- SrYCdGa5S11 (space group P-1): ML-DFT (r2SCAN) predicted band gap 2.65 eV
- TiHBr3 (space group P2_1/c, no. 14): ML-r2SCAN+rVV10 predicted band gap 1.94 eV